Within ML-r2SCAN+rVV10 shifted to the HSE06 gap, TiY3Li3S8 (R-3m) is found to have a direct absorption at 589 nm of 0.4 per μm.
Ni9Ca2Ge (Cmmm) was studied in ML-r2SCAN, where its spin polarisation at Fermi level equals -44 %.
Within ML-r2SCAN, Hg3Ba (P63/mmc) is found to have a width of hyperbolic range of 0.000 eV.
Within ML-r2SCAN, Lu2O2Se (lutetium oxyselenide) (P-3m1) is found to have a hole Frohlich coupling of 1.91.
Within ML-r2SCAN, Np2YNa3O6 (C2/m) is found to have a formation energy with spin-orbit coupling of -2.83 eV/atom.
Tl5S5Cl (P21/m) was studied in ML-HSE06, where its refractive index equals 2.65.
In3As6Os14Ru7 (I4/mmm) was studied in ML-r2SCAN, where its elastic constant (C44) equals 103.2 GPa.
Within ML-r2SCAN, Rh7Cu5ThY3 (Cmmm) is found to have an interband ε2 (1 eV) of 41.0.
Within ML-r2SCAN, Mn3S2 (R32) is found to have a reflectance (450 nm) of 41.0 %.
the cubic CoSi(100)/cubic RbCaF3(100) interface was studied in ML-r2SCAN+rVV10 with HSE06 band edges (remark: this method failed a lab check), where its hole barrier equals 5.77 eV.
Within ML-r2SCAN+rVV10 with HSE06 band edges, the rock-salt InTe(100)/cubic RuSi(100) interface (remark: this method failed a lab check) is found to have a hole barrier of 0.24 eV.
HfGd7Sr7I4F35 (C2/c) was studied in ML-r2SCAN+rVV10, where its gap slope with pressure equals 39 meV/GPa.
PdNiV (Pmmm) was studied in ML-r2SCAN, where its spin polarisation at Fermi level equals 7 %.
FeMgCaF7 (P21/c) was studied in ML-r2SCAN+U, where its largest spin moment within a sphere equals 4.08 μB.
PuCs3F7 (Cm) was studied in ML-r2SCAN+rVV10 shifted to the HSE06 gap, where its birefringence at long wavelengths equals 0.0145.
Co3Tb2Si5 (C2/c) was studied in ML-r2SCAN, where its hydrostatic bulk modulus equals 151 GPa.
Within ML-HSE06, ScYGeO5 (Pbam) is found to have a reflectance below the gap of 0.103.
Within ML-r2SCAN, CuTa5Si4 (P4/mmm) is found to have a states at Fermi level of 0.348 per eV per atom.
Within ML-r2SCAN, HfTaZnN (P-3m1) is found to have a sunlight absorbed by an opaque piece of 43.2 %.
Al5Ni (F-43m) was studied in ML-r2SCAN, where its permittivity at 633 nm (ε2) equals 39.4.
Within ML-r2SCAN, Ga3MnSc2 (P63/mmc) is found to have a Debye temperature of 435 K.
Within ML-r2SCAN+rVV10, Cu2CaTe2 (R-3m) is found to have a vibrational free energy (50 K) of 20.4 meV/atom.
Hg2RbK4Cs3Sb4 (Pnnm) was studied in ML-r2SCAN+rVV10 shifted to the HSE06 gap, where its onset of direct absorption at 10 per μm equals 2.01 eV.
In5MgS8 (R-3m) was studied in ML-r2SCAN, where its Young's modulus equals 55 GPa.